ML estimates (not first-principles results)

Calculations on I4/mmm MoSi2(110) on Im-3m Fe(111) with ML-r2SCAN+rVV10 (remark: this method failed a lab check) yield a work of separation W_sep of 4.0 J/m².

Calculations on hexagonal Pr(0001) on a cubic ScNiSb(110) substrate with ML-r2SCAN+rVV10 (remark: this method failed a lab check) yield a work of separation W_sep of 2.2 J/m².

Calculations on hexagonal Cr2AlC(0001) on an orthorhombic BaMgF4(010) substrate with ML-r2SCAN+rVV10 (remark: this method failed a lab check) yield a work of separation W_sep of 0.6 J/m².

Calculations on P213 PtAl(100) on R-3m Ba3As2O8(0001) with ML-r2SCAN+rVV10 (remark: this method failed a lab check) yield a work of separation W_sep of 0.8 J/m².